Machine-learning estimates for known or invented materials.

[ML-HSE06] amorphous Sb8Ga7Ge11Se74 (remark: a learned potential made the glass): predicted bandgap without tail states = 2.00 eV